Surrogate-model predictions for materials that may not exist.

Task: estimate the ML-HSE06 + spin-orbit coupling result for the Si₁₋ₓSnₓ (x = 0.125)–Si₀.₈₇₅Ge₀.₀₆₂₅Sn₀.₀₆₂₅ heterointerface on AlP₀.₈₇₅Sb₀.₁₂₅(110) (remark: this method failed a lab check).
Answer: CBO (Si₀.₈₇₅Ge₀.₀₆₂₅Sn₀.₀₆₂₅ relative to Si₀.₈₇₅Sn₀.₁₂₅) 0.05 eV

Q: What does ML-HSE06 + spin-orbit coupling give for the InₓAl₁₋ₓAs (x = 0.875)–AlAs₁₋ₓSbₓ (x = 0.6875) heterointerface on GaSb(001) (remark: this method failed a lab check)?
A: The CBO (AlAs₀.₃₁₂₅Sb₀.₆₈₇₅ relative to In₀.₈₇₅Al₀.₁₂₅As) is 1.03 eV.

Task: estimate the ML-HSE06 + spin-orbit coupling result for the GaAs₁₋ₓSbₓ (x = 0.375)–In₀.₂₅Al₀.₅₆₂₅Ga₀.₁₈₇₅As₀.₆₂₅Sb₀.₃₇₅ heterointerface on InP(001) (remark: this method failed a lab check).
Answer: CBO (In₀.₂₅Al₀.₅₆₂₅Ga₀.₁₈₇₅As₀.₆₂₅Sb₀.₃₇₅ relative to GaAs₀.₆₂₅Sb₀.₃₇₅) 0.43 eV

Task: estimate the ML-HSE06 + spin-orbit coupling result for the ZnₓCd₁₋ₓSe (x = 0.3125)–InₓAl₁₋ₓAs (x = 0.8125) heterointerface on GaAs(110) (remark: this method failed a lab check).
Answer: CBO (In₀.₈₁₂₅Al₀.₁₈₇₅As relative to Zn₀.₃₁₂₅Cd₀.₆₈₇₅Se) 0.09 eV

Q: What does ML-HSE06 + spin-orbit coupling give for Al0.0625Ga0.9375As0.1875Sb0.8125/Al0.9375Ga0.0625As0.5Sb0.5 on MgSe0.9375Te0.0625(001) (remark: this method failed a lab check)?
A: The CBO (Al₀.₉₃₇₅Ga₀.₀₆₂₅As₀.₅Sb₀.₅ relative to Al₀.₀₆₂₅Ga₀.₉₃₇₅As₀.₁₈₇₅Sb₀.₈₁₂₅) is 0.16 eV.

Task: estimate the ML-HSE06 + spin-orbit coupling result for the Si₁₋ₓGeₓ (x = 0.09375)–Si₁₋ₓGeₓ (x = 0.84375) heterointerface on Si(110) (remark: this method failed a lab check).
Answer: CBO (Si₀.₁₅₆₂₅Ge₀.₈₄₃₇₅ relative to Si₀.₉₀₆₂₅Ge₀.₀₉₃₇₅) 0.11 eV

Q: What does ML-HSE06 + spin-orbit coupling give for the InP–In₀.₁₈₇₅Al₀.₆₈₇₅Ga₀.₁₂₅As heterointerface on InAs(110) (remark: this method failed a lab check)?
A: The CBO (In₀.₁₈₇₅Al₀.₆₈₇₅Ga₀.₁₂₅As relative to InP) is 0.34 eV.

Task: estimate the ML-HSE06 + spin-orbit coupling result for the Zn₀.₆₈₇₅Cd₀.₃₁₂₅S₀.₁₂₅Se₀.₈₇₅–In₀.₇₅Ga₀.₂₅As₀.₃₁₂₅P₀.₆₈₇₅ heterointerface on GaAs(001) (remark: this method failed a lab check).
Answer: CBO (In₀.₇₅Ga₀.₂₅As₀.₃₁₂₅P₀.₆₈₇₅ relative to Zn₀.₆₈₇₅Cd₀.₃₁₂₅S₀.₁₂₅Se₀.₈₇₅) -0.08 eV